Compound; Functional; Result
cubic KMnF3(110) covered by orthorhombic InBr(010); ML-r2SCAN+rVV10 with HSE06 band edges; valence band offset ΔE_v (positive if lower in KMnF3) 2.0 eV
cubic YNiBi(110) covered by polar orthorhombic ZrO2(110); ML-r2SCAN+rVV10 with HSE06 band edges; valence band offset ΔE_v (positive if lower in YNiBi) -4.5 eV